Machine-learning estimates, not calculations

Within ML-r²SCAN+rVV10, Zn(0001)/LaPt2(100) is found to have a work of separation of 2.27 J/m².
Within ML-r²SCAN+rVV10, CoB(210)/HoN(100) (remark: this method failed a lab check: work of separation) is found to have a work of separation of 2.07 J/m².
Ba3GeO(010)/ZnAs(100) was studied in ML-r²SCAN+rVV10, where its work of separation equals 1.21 J/m².
Ca(111) on LiTaO3(11−20) (lithium niobate structure) was studied in ML-r²SCAN+rVV10 (remark: this method failed a lab check: a work of adhesion's change between two substrates), where its work of separation equals 1.84 J/m².
Within ML-r²SCAN+rVV10, LiC(011)/AgAlSe2(101) is found to have a work of separation of 0.56 J/m².
ZrTe(10-10)/MoC(10-10) was studied in ML-r²SCAN+rVV10, where its work of separation equals 0.65 J/m².
NbSe3(001)/Rb2PbCl6(100) was studied in ML-r²SCAN+rVV10 (remark: this method failed a lab check: work of separation), where its work of separation equals 0.24 J/m².
Within ML-r²SCAN+rVV10, cubic HfO2(111)/TcP3(100) is found to have a work of separation of 0.91 J/m².
Within ML-r²SCAN+rVV10, SrPd2(111)/SrNiF6(11-20) (remark: this method failed a lab check: work of separation) is found to have a work of separation of 3.29 J/m².
Within ML-r²SCAN+rVV10, Dy(10-10)/Co2FeAl(110) is found to have a work of separation of 3.08 J/m².
Within ML-r²SCAN+rVV10, Ni3Ge(111)/TaN(10-10) (P-62m) is found to have a work of separation of 3.75 J/m².
Nb(110)/IrGe(001) was studied in ML-r²SCAN+rVV10, where its work of separation equals 4.06 J/m².
Cd(10-10)/Pd7Se4(010) was studied in ML-r²SCAN+rVV10, where its work of separation equals 2.09 J/m².
Within ML-r²SCAN+rVV10, NbP(001)/MgSe2(100) (remark: this method failed a lab check: work of separation) is found to have a work of separation of 3.04 J/m².
Ni3Sn4(001)/ZrRh3(100) was studied in ML-r²SCAN+rVV10, where its work of separation equals 4.24 J/m².
Within ML-r²SCAN+rVV10, Tc(0001)/Li(100) is found to have a work of separation of 2.23 J/m².
P-6m2 WC(10-10) on Fm-3m Fe3Si(100) was studied in ML-r²SCAN+rVV10, where its work of separation equals 6.47 J/m².
Within ML-r²SCAN+rVV10, Ir(111)/FePt(001) is found to have a work of separation of 5.51 J/m².
Within ML-r²SCAN+rVV10, Nb3Si(100)/GdScO3(110) (remark: this method failed a lab check: work of separation) is found to have a work of separation of 2.43 J/m².
Within ML-r²SCAN+rVV10, W2C(101)/Cu(110) is found to have a work of separation of 4.08 J/m².
HoRh(110)/Co2MnGe(110) was studied in ML-r²SCAN+rVV10, where its work of separation equals 3.31 J/m².
YP(100)/LaRh2(100) was studied in ML-r²SCAN+rVV10, where its work of separation equals 2.31 J/m².
Within ML-r²SCAN+rVV10, Zr9S2(001)/FeRh(100) is found to have a work of separation of 3.69 J/m².
F-43m ZnTe(110) on F-43m InP(100) was studied in ML-r²SCAN+rVV10, where its work of separation equals 0.68 J/m².